Rough figures, taken from calculations and perturbed at random.

According to approximate r2SCAN meta-GGA, the solute–vacancy binding energy Eb (Eb > 0 for attraction) for V_Ti-mediated Au_Ti diffusion in hcp titanium equals about 0.18 eV.
Estimated valence band offset ΔEv (positive if lower in BiI3) for BiI3 on PtSeTe (remark: this method failed a lab check: barrier for holes) (approximate r²SCAN+rVV10 with HSE06 band edges): 1.83 eV.
If you need the unrelaxed separation energy per unit area for the Pb(100)/InSe monolayer contact, approximate r²SCAN+rVV10 gives about 0.02 J/m2.
Property: segregation energy relative to the bulk; system: sample 2 of Si0.5Ge0.5 contacted by amorphous Ti0.33(Si,Ge)0.67 with the Si atom at site 1 of plane 2 (adjacent to 2 Ge and 2 Si) replaced by B; approximate r²SCAN (Ansatz, on VASP's structure) value: about 0.38 eV.
For the vacancy–Ge complex (VN–GeGa) in gallium(III) nitride, the approximate HSE06 hybrid DFT association energy for neutral pair from neutral constituents (isolated defects minus complex) is about 1.1 eV.
For reference, the approximate r²SCAN+rVV10 with HSE06 band edges conduction band offset ΔEc (positive if lower in MoSi2N4) for a vertical SnSe/MoSi2N4 heterostructure of monolayers is about 0.1 eV.
For the metastable charge-state transition level (0/-) under the CBM for the Sn–P complex (SnC–PC) in diamond (carbon) (remark: P_C–Sn_C(-1) may not be converged), the approximate HSE06 hybrid DFT value is about 1.88 eV.
[approximate HSE06 hybrid DFT] The charge-state transition level (2+/+) referenced to the VBM for the H–Sr complex (H_i–Sr_Hf) in hafnium dioxide (No. 29) (remark: the host may rearrange around Sr_Hf–H_i(+2); the host may rearrange around Sr_Hf–H_i(+1)) is about 0.6 eV.
The table lists the approximate r²SCAN+rVV10 with HSE06 band edges conduction band offset ΔEc (positive if lower in MnPS3) for I41/amd Mg2NF(100) on C2/m MnPS3(001) as 2.5 eV.
The short answer is that the approximate PBE0 charge-state transition level (-/3-) referenced to the VBM for the Y–Mg complex (YZr–MgZr) in monoclinic zirconium oxide is about 2.0 eV.
Approximate r2SCAN meta-GGA unrelaxed interfacial separation energy per unit area for In3Al on an amorphous SiO2 substrate (remark: a learned potential made the glass): 0.56 J/m2.
